The numbers that follow are not calculations or measurements: all are machine-learned estimates of what the specified method would give. Some random noise has been added.

For Ni(111)/bismite-type Bi2O3(-101) with an amount of B equivalent to 0.25 ML between film and substrate (remark: this method failed a lab check: a work of adhesion's change between two substrates), the work of adhesion (energy per area to part the interface into relaxed surfaces, leaving the impurity where the energy is lower) expected from estimated r2SCAN+rVV10 is about 1.54 J/m².
The estimated r2SCAN data give the best-site segregation energy for a single C atom replacing Si at the Si(001) face beneath a layer of CuS2 (remark: an idealized interface) as -0.5 eV.
Density functional theory with estimated r2SCAN puts the segregation energy per atom (most stable interface position minus a position inside the semiconductor) for a single Fe interstitial located at the Si(001)/TiPt3 boundary (remark: an idealized interface) at -1.06 eV.
The work of separation obtained with estimated r2SCAN+rVV10 for Mo(110) deposited over 12.1 atoms of C per square nanometre on Hf-ended orthorhombic perovskite-type SrHfO3(101) (remark: this method failed a lab check: a work of adhesion's change between two substrates) is 0.7 J/m².
Evaluating the binding energy (separated minus paired, all defects neutral) for the Pd_Si substitutional defect adjacent to the Pt-on-Ge substitution in SiGe with estimated HSE06 gives 0.80 eV.
In estimated r2SCAN, the dopant segregation energy associated with an interstitial Fe atom at the amorphous La2O3/Si(001) interface (remark: an idealized interface; a learned potential made the glass) is 0.0 eV.
The relaxed work of separation (impurity left on the energetically preferred surface) obtained with estimated r2SCAN+rVV10 for CuAu(101) on anti-CdI2-type Nb2C(01-11) with 7.5 atoms of Ti per square nanometre trapped beneath the film (remark: this method has passed no lab check, and failed one on pairs that react) is about 3.94 J/m².
The entry for one Ag atom in an interstitial position next to the O interstitial in Ge records the estimated HSE06 neutral-pair binding energy as 0.6 eV.
Estimated impurity-modified work of separation for the Sn(100)/ε-TaN-type TaN(11-20) stack with 0.92 ML of O between the layers (remark: not checked against measurements) (estimated r2SCAN): 0.98 J/m².
Within the estimated HSE06 approximation, the neutral complex binding energy for an added Al atom on top of the layer as a nearest neighbour of Ge occupying one W site in monolayer WSe2 takes the value 3.26 eV.
Within the estimated HSE06 approximation, the pair binding energy (energy of the isolated neutral defects minus that of the neutral pair) for Mg occupying one Ti site next to the Al_Sr substitutional defect in tetragonal SrTiO3 takes the value about 3.9 eV.
For a system consisting of amorphous La0.6Al0.4O1.5 on Ge(001) with one Bi atom in place of a host Ge atom at the interface (remark: an idealized interface; a learned potential made the glass), the estimated r2SCAN best-site segregation energy is -0.8 eV.
System: C occupying one Ge site at the plane of contact between amorphous Al2Si2O7 and Ge(001) (remark: an idealized interface; a learned potential made the glass); functional: estimated r2SCAN; segregation energy (final minus initial energy as the dopant leaves the semiconductor interior for the best interface site): about -0.4 eV.
Estimated HSE06 pair binding energy (energy of the isolated neutral defects minus that of the neutral pair) for a substitutional Ru atom directly beside an interstitial S atom in Ge: 1.2 eV.
Q: What is the estimated r2SCAN dopant segregation energy (positive if the dopant prefers the semiconductor interior to every interface site) for one C atom in an interstitial position at the plane of contact between Ni2Ge and Si(110) (remark: an idealized interface)? A: about -1.80 eV.
